Surrogate-model predictions

Calculations on R-3 Pd20Te7 (11-20) on top of Fdd2 Ag2O3 (010) with estimated r2SCAN+rVV10 (remark: this method failed a lab check: work of separation) yield a work of separation W_sep of 2.61 J m-2.
With estimated r2SCAN+rVV10, we obtain for P6_322 Ni3N (0001) on top of P4_2/mnm RuO2 (101) a work of separation W_sep of 2.9 J m-2.
Calculations on P2_12_12_1 BaSiO3 (001) on top of P4_2/mnm GeO2 (100) with estimated r2SCAN+rVV10 yield a work of separation W_sep of 0.66 J m-2.
Calculations on P4/mbm Ta3B2 (100) on top of P6_3/mmc Re (10-11) with estimated r2SCAN+rVV10 yield a work of separation W_sep of 5.77 J m-2.